Rough figures, taken from calculations and perturbed at random

When Sn on Zn's site in B4 ZnO is calculated with approximate HSE06, the transition level above valence band (+2/+1) is 2.6 eV.

When Mg on C's site next to Si on C's site in diamond is calculated with approximate HSE06, the ε(-1/-2) referenced to the valence band edge is 4.93 eV.

We ran approximate HSE06 on C substituting for S next to a missing W atom in bulk 2H-WS2 and found that its transition level above valence band (-1/-2) is 1.62 eV.

When the Nb-on-Sn substitution immediately neighbouring N substituting for O in tetragonal rutile SnO2 is calculated with approximate HSE06, the ε(+1/0) above the valence band maximum is 1.15 eV.

We ran approximate HSE06 on the C_Al-Si_Al complex in α-Al2O3 (R-3c) (remark: C_Al–Si_Al(-2) has rearranged away from the named sites; the host may rearrange around C_Al–Si_Al(-2)) and found that its energy of the -1/-2 transition above the valence band top is 5.63 eV.

We ran approximate HSE06 on the Nb_Hf-S_O complex in baddeleyite-type HfO2 (remark: a level of Nb_Hf–S_O may be missing) and found that its E(+1/0) − E_VBM is 3.75 eV.

When a vacancy left by a missing Ge atom directly beside F occupying one O site in rutile GeO2 (P42/mnm) is calculated with approximate HSE06 (remark: F_O–v_Ge can rearrange into a lower defect), the position of the -2/-3 level above the VBM is 1.53 eV.

We ran approximate HSE06 on a missing In atom in zinc-blende InP (remark: v_In can rearrange into a lower defect) and found that its -1/-2 thermodynamic level (from VBM) is 0.95 eV.

When a complex of arsenic on the silicon site and fluorine on the oxygen site in α-quartz SiO2 is calculated with approximate HSE06, the (+2/0) level measured from the valence band maximum is 1.84 eV.

We ran approximate HSE06 on W on the In sublattice and Sn substituting for Ga on neighbouring sites in InGaZnO4 (P2/m) (an ordered alloy) (remark: Sn_Ga–W_In(+3) can rearrange into a lower defect; Sn_Ga–W_In(+2) can rearrange into a lower defect) and found that its energy of the +3/+2 transition above the valence band top is 1.96 eV.

When the Ga_Mg-V_Mg pair in rock-salt MgO is calculated with approximate HSE06, the thermodynamic +1/0 level above the valence band is 0.47 eV.

When the nearest-neighbour pair of a single Mg atom replacing Ga and an empty Ga lattice site in wurtzite GaN is calculated with approximate HSE06 (remark: Mg_Ga–v_Ga can rearrange into a lower defect), the position of the -2/-3 level above the VBM is 2.01 eV.